Machine-learning estimates, not calculations

* alpha-Al2O3 (R-3c), Ge on Al's site next to Li on Al's site: estimated HSE06 complex binding energy (positive if bound) for neutral defects 5.53 eV
* monoclinic ZrO₂, P_{Zr}-Oᵢ associate: estimated HSE06 complex binding energy (positive if bound) for neutral defects 2.28 eV